Values estimated by a neural network

## Bi (R-3m), dilute Ru solute
ML-r2SCAN+rVV10 results
heat of solution from its element: 2.42 eV

## Fddd TiSi2(010) on P63/m Ca5P3O12F(0001)
ML-r2SCAN+rVV10 with HSE06 band edges results
remark: this method failed a lab check
electron barrier: 3.05 eV

## RbNbI3Br3 (Immm), (010) surface
ML-RPBE results
adsorption energy of N by RPBE: 2.34 eV

## YBiSe2 (R-3m)
ML-r2SCAN+rVV10 results
bulk modulus: 49.2 GPa

## Au3SnP7 (P21/m), Se substitutional on P (Se(P)), at the allowed chemical potentials that minimize its formation energy
ML-r2SCAN with HSE06 band edges results
remark: further charges may be stable
formation energy with Fermi level in mid gap: 1.44 eV

## amorphous S65Al28Sc7 oxynitride with 22% N
an ML model of a learned potential results
density: 3.05 g/cm³

## Hf (P63/mmc), dilute Mg solute
ML-r2SCAN results
heat of solution from its element: 0.38 eV

## Pd9Au2Te (P4/mmm)
ML-HSE06 results
estimated band gap: 0.00 eV

## Ni2CO4 (Pnma), Ni migration by the interstitial mechanism, charge: 2, path: the easiest
ML-HSE06 on a learned potential's paths results
migration barrier: 0.88 eV

## OsZr on amorphous SiO2
ML-r2SCAN results
remark: a learned potential made the glass
unrelaxed work of separation: 2.28 J/m²

## Ca4IrO6 (R-3c)
ML-r2SCAN results
mean linear thermal expansion at 300 K: 12.0 ppm/K

## LaSi2Pd3Au(01-15) surface (R3)
ML-r2SCAN results
surface energy: 1.17 J/m²